Surrogate-model predictions for possibly hypothetical materials (not simulated directly)

According to ML-r2SCAN meta-GGA, the amorphous SiO₂/HfO₂ interface modified by an oxide layer of 50 at.% Gd and 50 at.% La on a cation basis (remark: a learned potential made the glass; this method failed a lab check; the HfO2 is largely crystalline) has a threshold shift of -0.561 V. At the ML-r2SCAN meta-GGA level, amorphous SiO2/HfO2 with an oxide layer of 75% Ho and 25% Zr (remark: a learned potential made the glass; this method failed a lab check; the HfO2 is largely crystalline) shows a threshold shift of -0.278 V. According to ML-r2SCAN meta-GGA, amorphous SiO2/HfO2 with an oxide layer of 75% Pb and 25% Ba (remark: a learned potential made the glass; this method failed a lab check; the HfO2 is largely crystalline) has a threshold shift of -1.106 V. At the ML-r2SCAN meta-GGA level, the amorphous SiO₂/HfO₂ interface modified by an oxide layer of 50 at.% C and 50 at.% In on a cation basis (remark: a learned potential made the glass; this method failed a lab check; the HfO2 is largely crystalline) shows a threshold shift of -0.242 V. According to ML-r2SCAN meta-GGA, the amorphous SiO₂/HfO₂ interface modified by an oxide layer of 75 at.% Ti and 25 at.% Ho on a cation basis (remark: a learned potential made the glass; this method failed a lab check; the HfO2 is largely crystalline) has a threshold shift of -0.111 V. According to ML-r2SCAN meta-GGA, the amorphous SiO₂/HfO₂ interface modified by an oxide layer of 75 at.% W and 25 at.% Ti on a cation basis (remark: a learned potential made the glass; this method failed a lab check; the HfO2 is largely crystalline) has a threshold shift of -0.191 V. At the ML-r2SCAN meta-GGA level, amorphous SiO2/HfO2 with an oxide layer of 75% Dy and 25% W (remark: a learned potential made the glass; this method failed a lab check; the HfO2 is largely crystalline) shows a threshold shift of -0.265 V. According to ML-r2SCAN meta-GGA, a-SiO₂/(Mg,K)Ox/a-HfO₂ (interlayer with Mg:K = 50:50 and 10.9×10¹⁴ cations cm⁻²) (remark: a learned potential made the glass; this method failed a lab check; the HfO2 is largely crystalline) has a threshold shift of -1.214 V.